# Predictions of a model fitted to DFT for real and hypothetical materials (not calculations)

[ML-r2SCAN] amorphous Ta–Ge–Nb–Al–O (12.1 at.% Ta, 10.3 at.% Ge, 5 at.% Nb, 3.7 at.% Al and 68.9 at.% O) (remark: a learned potential made the glass): static k value = 12.1
[ML-r2SCAN] tetragonal MnV(100) (No. 131): surface energy σ = 2.31 J m⁻²
[ML-HSE06] RaNd2Y2O7 (P42/mnm): heat of formation = -3.38 eV atom⁻¹
[ML-r2SCAN+rVV10] amorphous SbTeS (atomic ratio Sb:Te:S = 54:20:26) (remark: a learned potential made the glass): energy of formation ΔEf = -0.04 eV atom⁻¹